Estimated by a model fitted to DFT

Li(110) deposited on B-terminated ScB$_2$(0001) by ML-estimated r²SCAN+rVV10 (remark: this method has passed no lab check, and failed one on pairs that react) → work of interfacial separation per unit area 4.2 J/m2
I4/mmm Pt2Si(100) on Fm-3m Ba2MgWO6(110) by ML-estimated r²SCAN+rVV10 (remark: this method failed a lab check: work of separation) → interface separation energy 1.4 J/m2
Ca(111) deposited on C-terminated Ti$_3$AlC(001) by ML-estimated r²SCAN+rVV10 (remark: this method has passed no lab check, and failed one on pairs that react) → work of interfacial separation per unit area 1.6 J/m2
ScB$_{12}$(110) (Fm-3m) on Pd$_3$S(110) (Cmcm) by ML-estimated r²SCAN+rVV10 → interface separation energy 3.3 J/m2
Cu$_3$Au(111) deposited on N-terminated Ti$_3$AlN(111) by ML-estimated r²SCAN+rVV10 (remark: this method has passed no lab check, and failed one on pairs that react) → work of interfacial separation per unit area 2.5 J/m2
LaRh(111) (Cmcm) on TiSi$_2$(010) (Cmcm) by ML-estimated r²SCAN+rVV10 → interface separation energy 3 J/m2
TaRu(101) (P4/mmm) on Ta$_2$GaC(0001) (P6$_3$/mmc) by ML-estimated r²SCAN+rVV10 → interface separation energy 5.2 J/m2
Ta$_2$B(211) (I4/mcm) on ZrSi$_2$(001) (Cmcm) by ML-estimated r²SCAN+rVV10 → interface separation energy 3.9 J/m2
MoO$_2$(001) (P4$_2$/mnm) on TiSi$_2$(010) (Cmcm) by ML-estimated r²SCAN+rVV10 → interface separation energy 3.7 J/m2
Cu(001) deposited on C54-type TiSi$_2$(111) by ML-estimated r²SCAN+rVV10 (remark: this method has passed no lab check, and failed one on pairs that react) → work of interfacial separation per unit area 2.9 J/m2
R-3m Y2C(10-14) on Fd-3m NdPt2(110) by ML-estimated r²SCAN+rVV10 → interface separation energy 2.9 J/m2
P63/mmc Mg(0001) on Pbam Bi2Al4O9(100) by ML-estimated r²SCAN+rVV10 (remark: this method failed a lab check: work of separation) → interface separation energy 0.5 J/m2
ZnIn$_2$Te$_4$(100) (I-4) on BaS(100) (Fm-3m) by ML-estimated r²SCAN+rVV10 → interface separation energy 0.3 J/m2
BiTaO$_4$(010) (Pnna) on ZnGa$_2$O$_4$(111) (Fd-3m) by ML-estimated r²SCAN+rVV10 → interface separation energy 2 J/m2
TiH$_2$(112) (I4/mmm) on HfN(100) (Fm-3m) by ML-estimated r²SCAN+rVV10 → interface separation energy 1.9 J/m2
R-3m B13C2(01-12) on P21 HfZrO4(102) [ferroelectric hafnia (210)] by ML-estimated r²SCAN+rVV10 (remark: this method failed a lab check: work of separation) → interface separation energy 2.6 J/m2